A fitted model's guesses for materials that may not exist:

Compound  Symmetry  Theory  Universal anisotropy index A^U
NbAgAs$_{2}$  P4/nmm, no. 129  ML-r²SCAN  0.68
Ti$_{4}$Mn$_{5}$Ge  P4/mmm, no. 123  ML-r²SCAN  0.33